Machine-learning estimates, not calculations

At the estimated HSE06 level, interstitial Co next to interstitial Mn in ferroelectric orthorhombic HfO2 (remark: shallow levels aren't counted) shows a -2/-3 charge-state transition energy above the VBM of 5.73 eV.
According to ML-predicted HSE06, the first-neighbour pair formed by Lu at a site normally held by Zr and a single F atom replacing O in HfZrO4 (Pc) (an ordered alloy) (remark: shallow levels aren't counted) has an energy of the +1/0 transition above the valence band top of 0.44 eV.
At the surrogate HSE06 level, one O atom in an interstitial position as a nearest neighbour of a single Fe interstitial in 4H-SiC (P63mc) (remark: shallow levels aren't counted) shows a transition level above valence band (+1/0) of 1.99 eV.
According to ML-HSE06, the first-neighbour pair formed by the Hf_Ga substitutional defect and a single O atom replacing As in zinc-blende GaAs (remark: shallow levels aren't counted) has a transition level above valence band (+2/0) of 0.43 eV.
At the estimated HSE06 level, the nearest-neighbour pair of an interstitial H atom and an extra Co atom between lattice sites in silicon (remark: shallow levels aren't counted) shows a ε(+2/0) − E_V of 0.06 eV.
At the estimated HSE06 level, Mg on C's site next to interstitial Cu in C (Fd-3m) (remark: shallow levels aren't counted) shows a ε(+1/0) referenced to the valence band edge of 1.49 eV.
At the ML-HSE06 level, substitutional Ta on the Al site with a vacancy left by a missing Al atom as its nearest neighbour in θ-Al2O3 (remark: shallow levels aren't counted) shows a -1/-2 level relative to the VBM of 5.49 eV.
According to surrogate HSE06, a single Te atom replacing O next to the W_Ga substitutional defect in monoclinic Ga2O3 (remark: shallow levels aren't counted) has a ε(+1/0) above the valence band maximum of 3.41 eV.